Machine-learning estimates, not calculations

crystal; method; remark; result
hexagonal NbN(10-11) covered by cubic CuAu3(100); ML-r2SCAN+rVV10; -; ideal work of separation (W_sep) 3.33 J/m2
tetragonal TaNi2(001) covered by tetragonal Zr9S2(001); ML-r2SCAN+rVV10; -; ideal work of separation (W_sep) 4.42 J/m2
rhombohedral RbLaS2(10-11) covered by orthorhombic Ni3B(001); ML-r2SCAN+rVV10; this method failed a lab check: work of separation; ideal work of separation (W_sep) 1.37 J/m2
cubic TbTe(100) covered by tetragonal MoSi2(001); ML-r2SCAN+rVV10; -; ideal work of separation (W_sep) 1.63 J/m2
cubic Li2O(111) covered by cubic Au(111); ML-r2SCAN+rVV10; this method failed a lab check: work of separation; ideal work of separation (W_sep) 0.61 J/m2
P-3m1 Co2AlSi2(01-11) on R-3m YOF(0001); ML-r2SCAN+rVV10; this method failed a lab check: work of separation; ideal work of separation (W_sep) 0.54 J/m2
P-3m1 Ag2F(10-10) on Pnma PdSi(011); ML-r2SCAN+rVV10; -; ideal work of separation (W_sep) 2.06 J/m2
cubic K2PtCl6(110) covered by cubic Co2FeAl(110); ML-r2SCAN+rVV10; this method failed a lab check: work of separation; ideal work of separation (W_sep) 1.13 J/m2
hexagonal CdSe(11-20) covered by orthorhombic Sr2GeSe4(100); ML-r2SCAN+rVV10; -; ideal work of separation (W_sep) 0.45 J/m2
Pm-3m HfRu(110) on P-3m1 NiTe2(0001); ML-r2SCAN+rVV10; -; ideal work of separation (W_sep) 2.38 J/m2
cubic Ta(110) covered by hexagonal Ta3AlC2(0001); ML-r2SCAN+rVV10; -; ideal work of separation (W_sep) 5.65 J/m2
hexagonal CdBr2(0001) covered by orthorhombic YGe3(001); ML-r2SCAN+rVV10; this method failed a lab check: work of separation; ideal work of separation (W_sep) 0.36 J/m2
rhombohedral RbYS2(10-14) covered by monoclinic TiO(001); ML-r2SCAN+rVV10; this method failed a lab check: work of separation; ideal work of separation (W_sep) 1.27 J/m2
orthorhombic SrIn2O4(001) covered by rhombohedral AgScO2(01-12); ML-r2SCAN+rVV10; -; ideal work of separation (W_sep) 1.25 J/m2
Pm-3m YAg(110) on I4/mcm Nb5Si3(110); ML-r2SCAN+rVV10; -; ideal work of separation (W_sep) 2.92 J/m2
tetragonal GeO2(100) covered by cubic ScSb(100); ML-r2SCAN+rVV10; this method failed a lab check: work of separation; ideal work of separation (W_sep) 0.45 J/m2
cubic Li2S(110) covered by hexagonal Ti3Al(20-21); ML-r2SCAN+rVV10; this method failed a lab check: work of separation; ideal work of separation (W_sep) 1.28 J/m2
tetragonal ZnF2(101) covered by cubic Ni3Si(110); ML-r2SCAN+rVV10; this method failed a lab check: work of separation; ideal work of separation (W_sep) 1.21 J/m2
rhombohedral Ba2PCl(10-14) covered by orthorhombic Ag3Sn(001); ML-r2SCAN+rVV10; this method failed a lab check: work of separation; ideal work of separation (W_sep) 1.02 J/m2
tetragonal KAlF4(001) covered by tetragonal InBi(001); ML-r2SCAN+rVV10; this method failed a lab check: work of separation; ideal work of separation (W_sep) 0.22 J/m2
orthorhombic InPO4(112) covered by hexagonal Zr(0001); ML-r2SCAN+rVV10; this method failed a lab check: work of separation; ideal work of separation (W_sep) 3.15 J/m2
P-6m2 WC(11-20) on I-42d CuInS2(101); ML-r2SCAN+rVV10; this method failed a lab check: work of separation; ideal work of separation (W_sep) 2.33 J/m2
hexagonal WC(10-10) covered by cubic TiW(100) [bcc (100)]; ML-r2SCAN+rVV10; -; ideal work of separation (W_sep) 5.27 J/m2
Pbcn W2C(101) on R-3m Y2C(0001); ML-r2SCAN+rVV10; -; ideal work of separation (W_sep) 3.32 J/m2
CuAu(101) on Ti5Si3(10−10) (Mn5Si3 structure); ML-r2SCAN+rVV10; this method has passed no lab check, and failed one on pairs that react; separation work 3.44 J/m2
hexagonal TiSe(10-10) covered by cubic TbHg(111); ML-r2SCAN+rVV10; -; ideal work of separation (W_sep) 1.75 J/m2
cubic Ta(110) covered by orthorhombic FeAl3Si2(110); ML-r2SCAN+rVV10; -; ideal work of separation (W_sep) 3.81 J/m2
trigonal Pr2O2S(0001) covered by orthorhombic Bi2O2S(021); ML-r2SCAN+rVV10; -; ideal work of separation (W_sep) 0.69 J/m2
Fd-3m Si(100) on Fm-3m CeO2(111); ML-r2SCAN+rVV10; -; ideal work of separation (W_sep) 1.87 J/m2
hexagonal Hf2S(0001) covered by tetragonal V3S(101); ML-r2SCAN+rVV10; -; ideal work of separation (W_sep) 3.82 J/m2
hexagonal MoTe2(0001) covered by tetragonal FeNi(001); ML-r2SCAN+rVV10; this method failed a lab check: work of separation; ideal work of separation (W_sep) 1.21 J/m2
hexagonal Pt2B(10-10) covered by cubic Mo3Si(111); ML-r2SCAN+rVV10; -; ideal work of separation (W_sep) 4.52 J/m2